## Al₀.₅₁Hf₀.₂₉Zr₀.₁₅Sr₀.₀₅O₁.₆₉₅ glass
ML-r2SCAN results
remark: a learned potential made the glass
ε_s: 14.0

## Zr₀.₅₂Si₀.₃₅La₀.₁₃O₁.₉₃₅ glass
ML-r2SCAN results
remark: a learned potential made the glass
ε_s: 15.3

## Sn₀.₂₇Ge₀.₂₁Se₀.₅₂ glass
ML-r2SCAN results
remark: a learned potential made the glass
ε_s: 26.8

## Al₀.₄₁La₀.₃₆Te₀.₂₃O₁.₆₁₅ glass
ML-r2SCAN results
remark: a learned potential made the glass
ε_s: 15.8